Rough figures, taken from calculations and perturbed at random.

Note on a F–Al defect pair (F_{O}–Al_{Ge}) in α-quartz GeO2: (0/1+) defect level above the top of the valence band with approximate DFT (r2SCAN) is 0.0 eV.
Within approximate DFT (r2SCAN), the (0/1+) defect level above the top of the valence band for a Si–Li defect pair (Si_{Ga}–Li_{Ga}) in wurtzite GaN comes to about -0.4 eV.
Approximate hybrid DFT (HSE06) predicts the (1+/2+) defect level above the top of the valence band for As substituting for In in zinc-blende InP (F-43m) to be 0.6 eV.
If you need the (0/1+) defect level above the top of the valence band for a Si–F defect pair (Si_{Hf}–F_{O}) in monoclinic HfO2, approximate hybrid DFT (HSE06) gives about 4.81 eV.
With approximate DFT (r2SCAN), the (0/1+) defect level above the top of the valence band for a Ti–Ga defect pair (Ti_{Zr}–Ga_{Zr}) in monoclinic ZrO2 (remark: the host may rearrange around Ga_Zr–Ti_Zr(+1)) is 0.1 eV.
Approximate hybrid DFT (HSE06) (2−/0) defect level above the top of the valence band for a Si–Ge defect pair (Si_{La}–Ge_{La}) in hexagonal La2O3 (P-3m1): about 4.8 eV.
With approximate hybrid DFT (HSE06), the (2+/3+) defect level above the top of the valence band for a W–Mg defect pair (W_{In}–Mg_{Zn}) in monoclinic InGaZnO4 (P2/m, ordered alloy structure) (remark: Mg_Zn–W_In(+3) may not be converged) is 2.17 eV.
Estimated (1−/0) defect level above the top of the valence band for Al on Si's site next to Si on Hf's site in HfSiO4 (I41/amd) (remark: Al_Si–Si_Hf can rearrange into a lower defect) (approximate DFT (r2SCAN)): about 0.5 eV.
For reference, the approximate DFT (r2SCAN) (2−/0) defect level above the top of the valence band for B on Ge's site next to interstitial H in diamond-cubic Ge (Fd-3m) (remark: at or just beyond a band edge in HSE06) is about 0.8 eV.
